Machine-learning estimates, not calculations

## 4H-SiC [P63mc], nearest-neighbor pair of a Zn_C substitution and a Mg atom occupying a Si site
ML-estimated HSE06 results
remark: shallow levels aren't counted
ε(-2/-3) − E_V: 2.69 eV

## GaN [P63mc], Ge on interstitial sites [0], wurtzite
ML-HSE06 results
kinetic barrier to long-range diffusion: 1.2 eV

## polar orthorhombic HfO2 [Pca21], 1NN complex of the Ba-on-Hf substitution with a single Y atom replacing Hf
ML-estimated HSE06 results
pair binding energy at total charge +1: 0.3 eV

## Hf0.5Zr0.5O2 in hafnia's polar orthorhombic form, with Hf and Zr in alternate (001) planes, Sb on Zr's site next to Sr on Hf's site
ML-HSE06 results
remark: shallow levels aren't counted
energy of the -1/-3 transition above the valence band top: 4.2 eV